La<sub>2</sub>AgRhO<sub>6</sub> (lanthanum silver rhodium oxide) (space group C2/m, monoclinic) by ML-HSE06 -> predicted bandgap 1.17 eV
Sr<sub>2</sub>Au<sub>4</sub>Sb<sub>3</sub>Ga (space group P-4m2, tetragonal) by ML-HSE06 -> predicted bandgap 0.00 eV
CrTiSe<sub>4</sub> (chromium titanium selenide) (space group P2/m, monoclinic) by ML-HSE06 -> predicted bandgap 0.00 eV
Si<sub>17</sub>C<sub>18</sub> (space group R3, rhombohedral) by ML-HSE06 -> predicted bandgap 2.93 eV
KTlTe (space group Pnma) by ML-HSE06 -> predicted bandgap 1.67 eV
LuYMg<sub>2</sub>O<sub>4</sub>Cl<sub>2</sub> (space group R3m, rhombohedral) by ML-HSE06+D3 -> predicted bandgap 5.64 eV
CuNiSi2N4 (space group Pc) by ML-HSE06 -> predicted bandgap 1.57 eV
TlBr<sub>3</sub> (thallium bromide) (space group P2<sub>1</sub>/c, monoclinic) by ML-HSE06 -> predicted bandgap 2.13 eV
GaTlSe<sub>3</sub> (gallium thallium selenide) (space group Cc, monoclinic) by ML-HSE06 -> predicted bandgap 1.54 eV
Cs4Ca4HfFeSe8 (space group C2/m) by ML-HSE06 -> predicted bandgap 1.76 eV
Ba<sub>2</sub>Sb<sub>2</sub>O<sub>7</sub> (space group Imma, orthorhombic) by ML-DD-RSH-CAM with spin-orbit coupling -> predicted bandgap 4.31 eV
Pt<sub>3</sub>P<sub>2</sub>S<sub>8</sub> (space group P-3m1, trigonal) by ML-HSE06 -> predicted bandgap 2.68 eV
Sr<sub>2</sub>GaZrS<sub>5</sub> (strontium gallium zirconium sulfide) (space group Cmc2<sub>1</sub>, orthorhombic) by ML-HSE06 -> predicted bandgap 0.00 eV
La<sub>6</sub>As<sub>2</sub>TeSe<sub>3</sub> (space group C2/m, monoclinic) by ML-HSE06 -> predicted bandgap 0.00 eV
In<sub>2</sub>AsSe<sub>2</sub> (space group R-3m, rhombohedral) by ML-HSE06 -> predicted bandgap 0.00 eV
KTlCdI<sub>6</sub> (potassium thallium cadmium iodide) (space group P312, trigonal) by ML-HSE06 -> predicted bandgap 1.56 eV